Learned estimates of DFT results for known or invented materials (not simulated directly).

ML-r²SCAN+D3 gives amorphous Si11Sb11S78 (remark: a learned potential made the glass) a per-atom formation energy of -0.21 eV/atom.
ML-r²SCAN+D3 gives non-crystalline Ge₃₁As₁₉Te₅₀ (remark: a learned potential made the glass) a per-atom formation energy of 0.08 eV/atom.
ML-DFT (r2SCAN) gives non-crystalline 90.7SiO₂–9.3Y₂O₃ (mol%) (remark: a learned potential made the glass) a per-atom formation energy of -3.05 eV/atom.
ML-DFT (r2SCAN) gives non-crystalline 74.6SiO₂–18.3Ta₂O₅–7.1SrO (mol%) (remark: a learned potential made the glass) a per-atom formation energy of -2.96 eV/atom.
ML-DFT (r2SCAN) predicts that non-crystalline 73.4TeO₂–15.2Al₂O₃–11.4La₂O₃ (mol%) (remark: a learned potential made the glass) has a per-atom formation energy of -2.16 eV/atom.
ML-DFT (r2SCAN) predicts that amorphous Sb71La29 oxide (remark: a learned potential made the glass) has a per-atom formation energy of -2.26 eV/atom.
ML-r²SCAN+D3 predicts that non-crystalline Ge₁₉Te₇S₂₇Se₄₇ (remark: a learned potential made the glass) has a per-atom formation energy of -0.10 eV/atom.
ML-r²SCAN+D3 predicts that amorphous Ga7Te50Se43 (remark: a learned potential made the glass) has a per-atom formation energy of -0.02 eV/atom.
ML-DFT (r2SCAN) predicts that amorphous Mg49Si26Ti18Sc7 oxide (remark: a learned potential made the glass) has a per-atom formation energy of -3.03 eV/atom.
ML-DFT (r2SCAN) gives amorphous Se65Sc25La10 oxynitride with 11% N (remark: a learned potential made the glass) a per-atom formation energy of -2.07 eV/atom.
ML-DFT (r2SCAN) predicts that non-crystalline 34.2Al₂O₃–65.8MgO (mol%) (remark: a learned potential made the glass) has a per-atom formation energy of -2.97 eV/atom.
ML-r²SCAN+D3 predicts that non-crystalline S₁₃Ge₂₀Te₆₇ (remark: a learned potential made the glass) has a per-atom formation energy of 0.03 eV/atom.
ML-DFT (r2SCAN) predicts that non-crystalline Si₀.₄₈Al₀.₃₃Sr₀.₁₉O₁.₀₀₁N₀.₄₂₉ (remark: a learned potential made the glass) has a per-atom formation energy of -2.48 eV/atom.
ML-DFT (r2SCAN) gives non-crystalline 90.1SiO₂–9.9Y₂O₃ (mol%) (remark: a learned potential made the glass) a per-atom formation energy of -3.06 eV/atom.
ML-r²SCAN+D3 gives non-crystalline Si₃₅Ga₅S₆₀ (remark: a learned potential made the glass) a per-atom formation energy of -0.54 eV/atom.
ML-DFT (r2SCAN) predicts that non-crystalline Si₀.₅₇Mg₀.₄₃O₁.₁₄₂N₀.₂₈₅ (remark: a learned potential made the glass) has a per-atom formation energy of -2.51 eV/atom.
ML-DFT (r2SCAN) predicts that non-crystalline AlO₀.₇₅N₀.₅ (remark: a learned potential made the glass) has a per-atom formation energy of -2.29 eV/atom.
ML-r²SCAN+D3 predicts that non-crystalline Sb₂₃Ge₁₇Se₅₁Te₉ (remark: a learned potential made the glass) has a per-atom formation energy of -0.15 eV/atom.
ML-r²SCAN+D3 gives non-crystalline As₄₅Se₅₅ (remark: a learned potential made the glass) a per-atom formation energy of -0.01 eV/atom.
ML-DFT (r2SCAN) gives amorphous As88Mg12 oxide (remark: a learned potential made the glass) a per-atom formation energy of -1.92 eV/atom.
ML-DFT (r2SCAN) gives amorphous Si50La28Mg22 oxynitride with 20% N (remark: a learned potential made the glass) a per-atom formation energy of -2.78 eV/atom.
ML-DFT (r2SCAN) predicts that amorphous Sb93Ti7 oxynitride with 30% N (remark: a learned potential made the glass) has a per-atom formation energy of -1.28 eV/atom.
ML-DFT (r2SCAN) gives amorphous Si47Al45La8 oxide (remark: a learned potential made the glass) a per-atom formation energy of -3.07 eV/atom.
ML-DFT (r2SCAN) gives non-crystalline Ge₀.₉Mg₀.₁O₁.₄₅₃N₀.₂₉₈ (remark: a learned potential made the glass) a per-atom formation energy of -1.86 eV/atom.